Estimated by a model fitted to DFT

When the rhombohedral SmSI (0001)/rhombohedral Al2O3 (01-12) interface is calculated with ML-predicted r2SCAN+rVV10, the work of separation W_sep is 0.28 J m⁻².
When the cubic Nb3Pt (100)/cubic BaF2 (111) interface is calculated with ML-predicted r2SCAN+rVV10 (remark: this method failed a lab check: work of separation), the work of separation W_sep is 1.05 J m⁻².
When the C40 NbGe2 (0001)/α-Mg3Sb2 (01-11) interface is calculated with ML-predicted r2SCAN+rVV10 (remark: this method failed a lab check: work of separation), the work of separation W_sep is 1.12 J m⁻².
When the hexagonal Zr5Ge3 (10-10)/tetragonal AlInP2 (001) [zincblende (100)] interface is calculated with ML-predicted r2SCAN+rVV10 (remark: this method failed a lab check: work of separation), the work of separation W_sep is 2.6 J m⁻².
When the cubic YSb (100)/MAX-phase Ti2GaN (10-11) interface is calculated with ML-predicted r2SCAN+rVV10, the work of separation W_sep is 1.45 J m⁻².
We ran ML-predicted r2SCAN+rVV10 on the cubic SrF2 (110)/tetragonal Si3Ge (110) [diamond structure (100)] interface and found that its work of separation W_sep is 0.72 J m⁻².
When Fm-3m Au(111) on C2/c LaNbO4(22-1) is calculated with ML-predicted r2SCAN+rVV10 (remark: this method failed a lab check: work of separation), the work of separation W_sep is 0.81 J m⁻².
When the tetragonal Cs2HgO2 (001)/cubic CsBr (110) interface is calculated with ML-predicted r2SCAN+rVV10, the work of separation W_sep is 0.21 J m⁻².
We ran ML-predicted r2SCAN+rVV10 on P-4m2 HgCdTe2(100) [zincblende (110)] on R-3m AgScO2(01-12) and found that its work of separation W_sep is 0.64 J m⁻².
When the ZrSi2-type HfGe2 (010)/orthorhombic BaZnF4 (110) interface is calculated with ML-predicted r2SCAN+rVV10 (remark: this method failed a lab check: work of separation), the work of separation W_sep is 1.35 J m⁻².
We ran ML-predicted r2SCAN+rVV10 on P63/m Nb3Te4(10-10) on F-43m ZnS(110) (remark: this method failed a lab check: work of separation) and found that its work of separation W_sep is 0.97 J m⁻².
We ran ML-predicted r2SCAN+rVV10 on the orthorhombic W2C (010)/tetragonal Cu2ZnGeSe4 (101) interface (remark: this method failed a lab check: work of separation) and found that its work of separation W_sep is 2.71 J m⁻².
When the hexagonal Hf (0001)/rhombohedral Bi3Se4 (0001) interface is calculated with ML-predicted r2SCAN+rVV10, the work of separation W_sep is 3.31 J m⁻².
We ran ML-predicted r2SCAN+rVV10 on a Nb (110) coating on rock salt-structured CaO (001) (remark: this method failed a lab check: a work of adhesion's change between two substrates) and found that its work of separation W_sep is 1.13 J m⁻².
When the rock-salt NdTe (100)/cubic InAs (100) interface is calculated with ML-predicted r2SCAN+rVV10 (remark: this method failed a lab check: work of separation), the work of separation W_sep is 1.18 J m⁻².
When Pnma GdScO3(001) on R-3m CaCN2(11-20) is calculated with ML-predicted r2SCAN+rVV10, the work of separation W_sep is 1.55 J m⁻².
We ran ML-predicted r2SCAN+rVV10 on the orthorhombic RuB2 (001)/orthorhombic Mg2SiO4 (100) interface (remark: this method failed a lab check: work of separation) and found that its work of separation W_sep is 2.09 J m⁻².
We ran ML-predicted r2SCAN+rVV10 on the orthorhombic ScSi (001)/cubic Laves phase PrPt2 (111) interface and found that its work of separation W_sep is 2.83 J m⁻².
When Pm-3m NiAl(111) on Pnma Ru4Si3(001) is calculated with ML-predicted r2SCAN+rVV10, the work of separation W_sep is 3.59 J m⁻².
We ran ML-predicted r2SCAN+rVV10 on the cubic C (110)/orthorhombic RbO (001) interface and found that its work of separation W_sep is 0.51 J m⁻².
We ran ML-predicted r2SCAN+rVV10 on the monoclinic Ni3Sn4 (001)/cubic NiAl (111) interface and found that its work of separation W_sep is 2.64 J m⁻².
We ran ML-predicted r2SCAN+rVV10 on the cubic Co2MnGa (110)/cubic PbTiO3 (100) interface (remark: this method failed a lab check: work of separation) and found that its work of separation W_sep is 1.98 J m⁻².
When the P-AuBr (001)/cubic InAs (100) interface is calculated with ML-predicted r2SCAN+rVV10, the work of separation W_sep is 0.39 J m⁻².
When P63/mmc Hf3Al3C5(0001) on Fm-3m ZrC(100) is calculated with ML-predicted r2SCAN+rVV10, the work of separation W_sep is 2.5 J m⁻².